Surrogate-model predictions

{"compound": "silicon", "system": "F_i defect adjacent to an interstitial Co atom", "method": "surrogate HSE06", "remark": "shallow levels aren't counted", "ε(+2/0) − E_V [eV]": 0.26}
{"compound": "C", "system": "Zr_C-V_C pair [+2], diamond-cubic", "method": "surrogate r2SCAN", "rate-limiting migration barrier [eV]": 9.82}
{"compound": "wurtzite GaN", "space_group": "P63mc", "system": "C-on-Ga substitution adjacent to one Se atom in place of a host N atom", "method": "ML-predicted HSE06", "remark": "shallow levels aren't counted", "E(+1/0) − E_VBM [eV]": 3.07}
{"compound": "anatase TiO2", "space_group": "I41/amd", "system": "nearest-neighbour configuration of the Na interstitial and substitutional Sn on the Ti site", "method": "ML-estimated HSE06", "binding energy for Sn_Ti(0) + Na_i(+1) → Sn_Ti–Na_i(+1) [eV]": 0}
{"compound": "cubic GaAs", "system": "Sc on Ga's site next to W on Ga's site", "method": "surrogate HSE06", "binding energy (positive if they attract) (Sc_Ga(0) + W_Ga(+3) → Sc_Ga–W_Ga(+3)) [eV]": -0.04}
{"compound": "In2O3", "space_group": "Ia-3", "system": "interstitial Al [+1], bixbyite", "method": "estimated r2SCAN", "energy barrier for diffusion (excluding formation) [eV]": 1.48}
{"compound": "monoclinic HfO2", "system": "F_O substitutional defect paired with substitutional Li on the Hf site at nearest-neighbour distance", "method": "ML-estimated HSE06", "remark": "shallow levels aren't counted", "position of the +1/0 level above the VBM [eV]": 0.82}
{"compound": "α-Al2O3", "system": "Ga replacing an Al atom paired with Sc replacing an Al atom", "method": "ML-HSE06", "remark": "shallow levels aren't counted", "0/-2 level, VBM-referenced [eV]": 7.22}